Compound, Space group, Theory, Remark, Result
Dy4HgSe2, I4/mmm, ML-r²SCAN+rVV10, -, colour CIELAB (L*) 71
amorphous Ta–Ti (61 at.% Ta and 39 at.% Ti), -, ML-r²SCAN, a learned potential made the glass, mean coordination 13